Properties predicted by machine learning for materials that may not exist (not first-principles results):

formula	symmetry	theory	speed of sound (longitudinal) [km/s]
Rh7Cu4Al16MnY4	P-62m	ML-r2SCAN	6.0
Sc5In2Ni16Ge3	Pmma	ML-r2SCAN	5.6
Y3WN5	P63mc	ML-r2SCAN	6.0
TiLa6S5	C2/m	ML-r²SCAN+rVV10	4.8